README: all listed values are machine-learned estimates of what the stated method would give and should not be cited as calculations or measurements. Some random noise has been added.

We report the ML-predicted HSE06 pair binding energy (energy of the isolated neutral defects minus that of the neutral pair) for an interstitial vanadium atom and a vacancy left by a missing O atom on neighbouring sites in Al2O3 (R-3c) as 4.20 eV.
For monolayer MoSe2 containing the P-on-Se substitution and one Pd atom adsorbed on the sheet as nearest neighbours (remark: all defects neutral), the defect-pair binding energy at the ML-predicted HSE06 level of theory is 1.8 eV.
Question: For a defect pair in wurtzite AlN with substitutional Sn on the Al site next to the Mo_Al substitutional defect, what is the pair binding strength (energy by which the neutral pair lies below its separate neutral constituents) in ML-predicted HSE06? Answer: about 0.4 eV.
Result for the 1NN complex of substitutional Au on the In site with vanadium at an interstitial site in In0.5Ga0.5As, with In and Ga in alternate (001) planes (the real alloy is mostly random), ML-predicted HSE06 level, neutral binding energy (referenced to the two isolated neutral defects, positive if pairing is favoured): 1.62 eV.
For substitutional Cl on the N site directly beside the Ni interstitial in cubic BN, ML-predicted HSE06 gives the binding energy (drop in energy from two distant neutral defects to one neutral pair) as 1.5 eV.
ML-predicted HSE06 pairwise binding energy for substitutional Sn on the Ca site directly beside La substituting for Ca in fluorite CaF2 (remark: all defects neutral): 1.35 eV.
The pair binding strength (energy by which the neutral pair lies below its separate neutral constituents) for substitutional Bi on the O site and interstitial Pt in adjacent positions in the zircon, ZrSiO4 lattice, according to ML-predicted HSE06, is 6.0 eV.
